Estimated by a model fitted to DFT

ML-r2SCAN+rVV10 run on P6/mmm YSi2(11-20) on Ibam Ba2ZnBi2(110) (remark: this method failed a lab check: work of separation) finished: work of interfacial separation = 0.7 J/m2